Machine-learning estimates, not calculations

orthorhombic Sb2S3 (100) on top of cubic CsCl (100) was studied in ML-predicted r2SCAN+rVV10, where its ideal work of separation equals 0.2 J/m².
Within ML-predicted r2SCAN+rVV10, tetragonal ZrS (001) on top of pyrochlore La2Sn2O7 (100) (remark: this method failed a lab check: work of separation) is found to have an ideal work of separation of 1 J/m².